crystal & functional & remark & n-type Schottky barrier [eV] \\
\hline
Au(100) (Fm$\bar{3}$m)/CdZnTe$_{2}$(001) (P$\bar{4}$m2) [zincblende (100)] & ML-r2SCAN+rVV10 with HSE06 band edges & this method failed a lab check & 0.90 \\
P4/mmm PdHg(101) on P3121 GeO2(10-10) & ML-r2SCAN+rVV10 with HSE06 band edges & this method failed a lab check & 2.24 \\
Ti$_{2}$AlN(0001) (P6$_{3}$/mmc)/Sr$_{2}$PdO$_{3}$(001) (Immm) & ML-r2SCAN+rVV10 with HSE06 band edges & this method failed a lab check & 0.66 \\
P4/mbm Hf3Si2(111) on Fm-3m SrO(100) & ML-r2SCAN+rVV10 with HSE06 band edges & this method failed a lab check & 0.62 \\
Nb$_{5}$Si$_{3}$(110) (I4/mcm)/Ge$_{2}$ON$_{2}$(110) (Cmc2$_{1}$) & ML-r2SCAN+rVV10 with HSE06 band edges & this method failed a lab check & 1.12 \\
Sc$_{3}$InN(100) (Pm$\bar{3}$m)/HfZrO$_{4}$(001) (P$\bar{1}$) [baddeleyite (001)] & ML-r2SCAN+rVV10 with HSE06 band edges & this method failed a lab check & 0.84 \\
Ir(100) (Fm$\bar{3}$m)/HfZrO$_{4}$(001) (P2$_{1}$) [ferroelectric hafnia (100)] & ML-r2SCAN+rVV10 with HSE06 band edges & this method failed a lab check & 2.20 \\
SrHg(100) (Pm$\bar{3}$m)/Sc$_{2}$S$_{3}$(001) (Fddd) & ML-r2SCAN+rVV10 with HSE06 band edges & this method failed a lab check & 0.09 \\
LaZn(100) (Pm$\bar{3}$m)/InF$_{3}$(01$\bar{1}$2) (R$\bar{3}$c), lattice match 2 & ML-r2SCAN+rVV10 with HSE06 band edges & this method failed a lab check & -0.17 \\
NdSe(100) (Fm$\bar{3}$m)/Li$_{2}$O(111) (Fm$\bar{3}$m) & ML-r2SCAN+rVV10 with HSE06 band edges & this method failed a lab check; 4f levels left out & 3.02 \\
PdSi(011) (Pnma)/BaSrTi$_{2}$O$_{6}$(110) (I4mm) [perovskite (100)] & ML-r2SCAN+rVV10 with HSE06 band edges & this method failed a lab check & 0.10 \\
YSi$_{2}$(001) (I4$_{1}$/amd)/Mg$_{2}$SiO$_{4}$(100) (Pnma) & ML-r2SCAN+rVV10 with HSE06 band edges & this method failed a lab check & 3.19 \\
Fe(111) (Im$\bar{3}$m)/LaCuOS(001) (P4/nmm) & ML-r2SCAN+rVV10 with HSE06 band edges & this method failed a lab check & 1.57 \\
PdCoO$_{2}$(01$\bar{1}$2) (R$\bar{3}$m)/HfSiO$_{4}$(101) (I4$_{1}$/amd) & ML-r2SCAN+rVV10 with HSE06 band edges & this method failed a lab check & 4.78 \\
ScPd$_{3}$(100) (Pm$\bar{3}$m)/GeTe(100) (Fm$\bar{3}$m) & ML-r2SCAN+rVV10 with HSE06 band edges & this method failed a lab check & 0.37 \\
Cr(110) (Im$\bar{3}$m)/CuBr(110) (F$\bar{4}$3m) & ML-r2SCAN+rVV10 with HSE06 band edges & this method failed a lab check & 0.75 \\